These calculated values have been blurred a little, so none is exact

At the approximate HSE06 level, Ti on In's site next to Zn on In's site in bixbyite In2O3 [Ia-3] shows a transition level below conduction band (+1/0) of 2.09 eV.
At the approximate HSE06 level, Zr on Y's site next to a vacancy of Y in cubic Y2O3 [Ia-3] (remark: at or just beyond a band edge in HSE06) shows a transition level below conduction band (-2/-3) of -0.09 eV.
According to approximate HSE06, silicon replacing hafnium adjacent to tantalum replacing hafnium in monoclinic HfZrO4 [Pc, no. 7] (an ordered alloy) has a transition level below conduction band (+1/-1) of 0.76 eV.
According to approximate HSE06, carbon replacing nitrogen adjacent to interstitial hydrogen in β-Si3N4 has a transition level below conduction band (+2/0) of 6.14 eV.
At the approximate HSE06 level, molybdenum replacing tungsten adjacent to the tungsten vacancy in 2H-WSe2 [P6_3/mmc, no. 194] shows a transition level below conduction band (-1/-2) of 0.15 eV.
At the approximate HSE06 level, hafnium replacing lanthanum adjacent to zirconium replacing lanthanum in A-type La2O3 shows a transition level below conduction band (+2/0) of 0.39 eV.
According to approximate HSE06, nitrogen replacing oxygen adjacent to nitrogen replacing oxygen in rutile GeO2 has a transition level below conduction band (+2/0) of 2.14 eV.
According to approximate HSE06, beryllium replacing indium adjacent to the phosphorus vacancy in InP has a transition level below conduction band (+2/0) of 0.46 eV.
At the approximate HSE06 level, a vacancy of Mo next to interstitial H in 2H-MoS2 [P63/mmc] shows a transition level below conduction band (-1/-2) of 0.21 eV.
According to approximate HSE06, boron replacing silicon adjacent to gallium replacing silicon in alpha-quartz SiO2 (remark: the host may rearrange around B_Si–Ga_Si(0)) has a transition level below conduction band (0/-1) of 5.87 eV.
According to approximate HSE06, the oxygen vacancy adjacent to the oxygen vacancy in wurtzite BeO has a transition level below conduction band (+1/0) of 5.32 eV.
According to approximate HSE06, Hf on Al's site next to a vacancy of N in wurtzite AlN [P63mc] has a transition level below conduction band (+1/0) of 2.43 eV.
At the approximate HSE06 level, nitrogen replacing oxygen adjacent to strontium replacing hafnium in baddeleyite-type HfO2 shows a transition level below conduction band (+3/+2) of 5.11 eV.
According to approximate HSE06, lithium replacing zinc adjacent to interstitial hydrogen in ZnSe has a transition level below conduction band (0/-2) of 0.24 eV.
At the approximate HSE06 level, iron replacing aluminum in corundum (Al2O3) shows a transition level below conduction band (0/-1) of 3.6 eV.
At the approximate HSE06 level, substitutional sulfur adjacent to substitutional tellurium in Si shows a transition level below conduction band (+2/+1) of -0.24 eV.
At the approximate HSE06 level, aluminum replacing silicon adjacent to a silicon-on-hafnium antisite in zircon-type HfSiO4 (remark: Al_Si–Si_Hf(+1) can rearrange into a lower defect; Al_Si–Si_Hf can rearrange into a lower defect; the host may rearrange around Al_Si–Si_Hf(+1); the host may rearrange around Al_Si–Si_Hf(+2)) shows a transition level below conduction band (+2/+1) of 6.63 eV.
At the approximate HSE06 level, silver replacing cadmium adjacent to phosphorus replacing tellurium in CdTe (remark: the host may rearrange around Ag_Cd–P_Te(0)) shows a transition level below conduction band (+2/0) of 1.38 eV.
According to approximate HSE06, aluminum replacing scandium adjacent to magnesium replacing scandium in cubic Sc2O3 [Ia-3, no. 206] (remark: the host may rearrange around Al_Sc–Mg_Sc(+1)) has a transition level below conduction band (+1/0) of 5.58 eV.
According to approximate HSE06, a carbon-on-silicon antisite adjacent to scandium replacing silicon in 4H-SiC [P6_3mc, no. 186] has a transition level below conduction band (+1/0) of 2.94 eV.
According to approximate HSE06, arsenic replacing silicon adjacent to interstitial fluorine in zinc-blende SiGe (an ordered alloy) (remark: As_Si–F_i(+2) can rearrange into a lower defect) has a transition level below conduction band (+2/0) of 0.93 eV.
At the approximate HSE06 level, indium replacing gallium adjacent to zinc replacing gallium in GaN shows a transition level below conduction band (0/-1) of 2.77 eV.
According to approximate HSE06, beryllium replacing gallium adjacent to magnesium replacing gallium in β-Ga2O3 [C2/m, no. 12] (remark: the host may rearrange around Be_Ga–Mg_Ga(+1)) has a transition level below conduction band (+1/0) of 3.45 eV.